Calculated results with some random noise added

With approximate HSE06, we obtain for an extra, interstitial N atom next to an O atom at an interstitial site in 4H-SiC (P63mc) (remark: N_i–O_i can rearrange into a lower defect; the host may rearrange around N_i–O_i(+1)) a ε(+1/-1) above the valence band maximum of 2.03 eV.
With approximate HSE06, we obtain for H at an interstitial site next to substitutional C on the O site in monoclinic HfO2 a (+1/-1) level measured from the valence band maximum of 3.34 eV.
With approximate HSE06, we obtain for a nearest-neighbor pair of interstitial F and As on the Si site in quartz (SiO2) (P3221) a +1/0 thermodynamic level (from VBM) of 0.12 eV.
With approximate HSE06, we obtain for Cl on O's site next to interstitial H in monoclinic ZrO2 (P21/c) a 0/-1 thermodynamic level (from VBM) of 5.28 eV.
Calculations on Mg replacing a Si atom beside Mg substituting for Si in β-Si3N4 with approximate HSE06 (remark: the host may rearrange around Mg_Si–Mg_Si(0); the host may rearrange around Mg_Si–Mg_Si(-1)) yield a transition level above valence band (0/-1) of 0.78 eV.